Machine-learning estimates, not calculations

At the surrogate HSE06 level, a complex of one Re atom in place of a host Si atom and one Na atom in an interstitial position at nearest-neighbour separation in alpha-quartz SiO2 (P3221) shows an energy lowering upon pairing, Re_Si(+1) + Na_i(+1) → Re_Si–Na_i(+2) of -0.91 eV. At the estimated HSE06 level, the O vacancy adjacent to substitutional Nb on the Ga site in beta-Ga2O3 (remark: shallow levels aren't counted) shows a transition level above valence band (+2/+1) of 2.63 eV. At the ML-HSE06 level, a complex of Ge in place of one Si atom and a Cl atom at an interstitial site in silicon shows a binding energy (positive if they attract) (Fermi level at mid-gap) of -0.05 eV. According to ML-HSE06, C at an O site paired with a W atom occupying an Al site in theta-Al2O3 has a binding energy with the Fermi level at the valence band's top of -3.81 eV.